Output of a DFT surrogate:

Compound; Functional; Remark; Result
SrGe₀.₂₅Ti₀.₇₅O₃/calcium hafnate heterojunction, coherently strained to (001)-oriented Ba₀.₅Ca₀.₅HfO₃; an ML model of a dielectric-dependent hybrid + SOC; this method failed a lab check; valence band offset of SrTi₀.₇₅Ge₀.₂₅O₃ with respect to CaHfO₃ 0.81 eV
lead titanate/Ag₀.₅Na₀.₅TaO₃ heterojunction, coherently strained to (001)-oriented SrTiO₃; an ML model of a dielectric-dependent hybrid + SOC; this method failed a lab check; valence band offset of PbTiO₃ with respect to Na₀.₅Ag₀.₅TaO₃ 0.69 eV
yttrium indium oxide/Ba₀.₅Pb₀.₅Zr₀.₅Sn₀.₅O₃ heterojunction, coherently strained to (001)-oriented Ba₀.₅Sr₀.₅HfO₃; an ML model of a dielectric-dependent hybrid + SOC; this method failed a lab check; valence band offset of YInO₃ with respect to Ba₀.₅Pb₀.₅Zr₀.₅Sn₀.₅O₃ -0.07 eV
Sr0.5Pb0.5TiO3/K0.5Ag0.5TaO3 on GdScO3(001); an ML model of a dielectric-dependent hybrid + SOC; this method failed a lab check; valence band offset of Sr₀.₅Pb₀.₅TiO₃ with respect to K₀.₅Ag₀.₅TaO₃ 0.82 eV
β-In₀.₅Al₀.₅GaO₃/β-AlGaO₃ heterojunction, coherently strained to (−201)-oriented β-Al₀.₂₅Ga₁.₇₅O₃; an ML model of a dielectric-dependent hybrid + SOC; this method failed a lab check; valence band offset of β-Al₀.₅In₀.₅GaO₃ with respect to β-AlGaO₃ 0.61 eV
potassium tantalate/Ba₀.₅Ca₀.₅Hf₀.₇₅Ge₀.₂₅O₃ heterojunction, coherently strained to (001)-oriented KTaO₃; an ML model of a dielectric-dependent hybrid + SOC; this method failed a lab check; valence band offset of KTaO₃ with respect to Ba₀.₅Ca₀.₅Hf₀.₇₅Ge₀.₂₅O₃ 0.13 eV
sodium niobate/yttrium indium oxide heterojunction, coherently strained to (001)-oriented KTa₀.₇₅Nb₀.₂₅O₃; an ML model of a dielectric-dependent hybrid + SOC; this method failed a lab check; valence band offset of NaNbO₃ with respect to YInO₃ -0.02 eV
Pb₀.₅Ca₀.₅TiO₃/silver antimonate heterojunction, coherently strained to (001)-oriented SrTiO₃; an ML model of a dielectric-dependent hybrid + SOC; this method failed a lab check; valence band offset of Ca₀.₅Pb₀.₅TiO₃ with respect to AgSbO₃ 0.71 eV
LaSc₀.₇₅Ga₀.₂₅O₃/PbGe₀.₇₅Ti₀.₂₅O₃ heterojunction, coherently strained to (001)-oriented BiScO₃; an ML model of a dielectric-dependent hybrid + SOC; this method failed a lab check; valence band offset of LaGa₀.₂₅Sc₀.₇₅O₃ with respect to PbTi₀.₂₅Ge₀.₇₅O₃ -0.98 eV
BiAlO₃/Sr₀.₅Pb₀.₅Zr₀.₇₅Ti₀.₂₅O₃ heterojunction, coherently strained to (001)-oriented LaAlO₃; an ML model of a dielectric-dependent hybrid + SOC; this method failed a lab check; valence band offset of BiAlO₃ with respect to Sr₀.₅Pb₀.₅Zr₀.₇₅Ti₀.₂₅O₃ -0.36 eV
β-In0.25Ga1.75O3/β-In0.5Ga1.5O3 on β-Al0.25In0.25Ga1.5O3(010); an ML model of a dielectric-dependent hybrid + SOC; this method failed a lab check; valence band offset of β-In₀.₂₅Ga₁.₇₅O₃ with respect to β-In₀.₅Ga₁.₅O₃ -0.07 eV
Pb₀.₅Ca₀.₅ZrO₃/Ba₀.₅Sr₀.₅Zr₀.₇₅Hf₀.₂₅O₃ heterojunction, coherently strained to (001)-oriented LSAT; an ML model of a dielectric-dependent hybrid + SOC; this method failed a lab check; valence band offset of Ca₀.₅Pb₀.₅ZrO₃ with respect to Ba₀.₅Sr₀.₅Zr₀.₇₅Hf₀.₂₅O₃ 1.61 eV
CaSnO3/NaSbO3 on Ba0.5Sr0.5TiO3(001); an ML model of a dielectric-dependent hybrid + SOC; this method failed a lab check; valence band offset of CaSnO₃ with respect to NaSbO₃ -0.05 eV
SrHf0.5Ti0.5O3/PbTiO3 on SrTiO3(001); an ML model of a dielectric-dependent hybrid + SOC; this method failed a lab check; valence band offset of SrHf₀.₅Ti₀.₅O₃ with respect to PbTiO₃ -1.38 eV
lead titanate/strontium zirconate heterojunction, coherently strained to (001)-oriented BaHf₀.₇₅Ge₀.₂₅O₃; an ML model of a dielectric-dependent hybrid + SOC; this method failed a lab check; valence band offset of PbTiO₃ with respect to SrZrO₃ 1.50 eV
K₀.₅Na₀.₅Nb₀.₇₅Sb₀.₂₅O₃/calcium stannate heterojunction, coherently strained to (001)-oriented NaNbO₃; an ML model of a dielectric-dependent hybrid + SOC; this method failed a lab check; valence band offset of K₀.₅Na₀.₅Nb₀.₇₅Sb₀.₂₅O₃ with respect to CaSnO₃ 0.44 eV
barium stannate/potassium niobate heterojunction, coherently strained to (001)-oriented SrTiO₃; an ML model of a dielectric-dependent hybrid + SOC; this method failed a lab check; valence band offset of BaSnO₃ with respect to KNbO₃ -0.42 eV
β-Al₁.₂₅In₀.₂₅Ga₀.₅O₃/β-Al₁.₅In₀.₂₅Ga₀.₂₅O₃ heterojunction, coherently strained to (010)-oriented β-In₀.₂₅Ga₁.₇₅O₃; an ML model of a dielectric-dependent hybrid + SOC; this method failed a lab check; valence band offset of β-Al₁.₂₅In₀.₂₅Ga₀.₅O₃ with respect to β-Al₁.₅In₀.₂₅Ga₀.₂₅O₃ 0.05 eV
β-Ga₁.₅Al₀.₅O₃/β-In₀.₅Al₁.₅O₃ heterojunction, coherently strained to (−201)-oriented β-Al₀.₇₅In₀.₅Ga₀.₇₅O₃; an ML model of a dielectric-dependent hybrid + SOC; this method failed a lab check; valence band offset of β-Al₀.₅Ga₁.₅O₃ with respect to β-Al₁.₅In₀.₅O₃ 0.18 eV
barium titanate/K₀.₅Na₀.₅Ta₀.₅Sb₀.₅O₃ heterojunction, coherently strained to (001)-oriented KNbO₃; an ML model of a dielectric-dependent hybrid + SOC; this method failed a lab check; valence band offset of BaTiO₃ with respect to K₀.₅Na₀.₅Ta₀.₅Sb₀.₅O₃ 0.73 eV
KSb₀.₇₅Ta₀.₂₅O₃/lead titanate heterojunction, coherently strained to (001)-oriented Sr₀.₅Pb₀.₅TiO₃; an ML model of a dielectric-dependent hybrid + SOC; this method failed a lab check; valence band offset of KTa₀.₂₅Sb₀.₇₅O₃ with respect to PbTiO₃ -1.80 eV
Bi₀.₅La₀.₅ScO₃/SrSn₀.₅Zr₀.₅O₃ heterojunction, coherently strained to (001)-oriented SrTiO₃; an ML model of a dielectric-dependent hybrid + SOC; this method failed a lab check; valence band offset of La₀.₅Bi₀.₅ScO₃ with respect to SrZr₀.₅Sn₀.₅O₃ 1.57 eV
Ag₀.₅K₀.₅NbO₃/SrTi₀.₂₅Sn₀.₇₅O₃ heterojunction, coherently strained to (001)-oriented KNbO₃; an ML model of a dielectric-dependent hybrid + SOC; this method failed a lab check; valence band offset of K₀.₅Ag₀.₅NbO₃ with respect to SrSn₀.₇₅Ti₀.₂₅O₃ 0.76 eV
Pb₀.₅Sr₀.₅ZrO₃/Sr₀.₅Ba₀.₅HfO₃ heterojunction, coherently strained to (001)-oriented PbSn₀.₅Ti₀.₅O₃; an ML model of a dielectric-dependent hybrid + SOC; this method failed a lab check; valence band offset of Sr₀.₅Pb₀.₅ZrO₃ with respect to Ba₀.₅Sr₀.₅HfO₃ 1.36 eV
sodium niobate/Pb₀.₅Ba₀.₅HfO₃ heterojunction, coherently strained to (001)-oriented LaSc₀.₅In₀.₅O₃; an ML model of a dielectric-dependent hybrid + SOC; this method failed a lab check; valence band offset of NaNbO₃ with respect to Ba₀.₅Pb₀.₅HfO₃ -0.30 eV
strontium zirconate/strontium stannate heterojunction, coherently strained to (001)-oriented BaZr₀.₅Sn₀.₅O₃; an ML model of a dielectric-dependent hybrid + SOC; this method failed a lab check; valence band offset of SrZrO₃ with respect to SrSnO₃ 0.05 eV
β-Ga₁.₇₅In₀.₂₅O₃/β-Ga₁.₅In₀.₅O₃ heterojunction, coherently strained to (−201)-oriented β-AlIn₀.₂₅Ga₀.₇₅O₃; an ML model of a dielectric-dependent hybrid + SOC; this method failed a lab check; valence band offset of β-In₀.₂₅Ga₁.₇₅O₃ with respect to β-In₀.₅Ga₁.₅O₃ -0.20 eV
Pb₀.₅Ca₀.₅HfO₃/Bi₀.₅La₀.₅ScO₃ heterojunction, coherently strained to (001)-oriented KTaO₃; an ML model of a dielectric-dependent hybrid + SOC; this method failed a lab check; valence band offset of Ca₀.₅Pb₀.₅HfO₃ with respect to La₀.₅Bi₀.₅ScO₃ 0.15 eV
KNb₀.₂₅Ta₀.₇₅O₃/Ca₀.₅Sr₀.₅ZrO₃ heterojunction, coherently strained to (001)-oriented BiScO₃; an ML model of a dielectric-dependent hybrid + SOC; this method failed a lab check; valence band offset of KTa₀.₇₅Nb₀.₂₅O₃ with respect to Sr₀.₅Ca₀.₅ZrO₃ 0.49 eV
NaNb0.75Sb0.25O3/NaTaO3 on BaTiO3(001); an ML model of a dielectric-dependent hybrid + SOC; this method failed a lab check; valence band offset of NaNb₀.₇₅Sb₀.₂₅O₃ with respect to NaTaO₃ 0.06 eV
strontium germanate/LaIn₀.₅Al₀.₅O₃ heterojunction, coherently strained to (001)-oriented SrTiO₃; an ML model of a dielectric-dependent hybrid + SOC; this method failed a lab check; valence band offset of SrGeO₃ with respect to LaAl₀.₅In₀.₅O₃ 0.15 eV
β-AlGaO₃/β-Al₀.₅In₀.₂₅Ga₁.₂₅O₃ heterojunction, coherently strained to (−201)-oriented β-Al₁.₅In₀.₅O₃; an ML model of a dielectric-dependent hybrid + SOC; this method failed a lab check; valence band offset of β-AlGaO₃ with respect to β-Al₀.₅In₀.₂₅Ga₁.₂₅O₃ -0.34 eV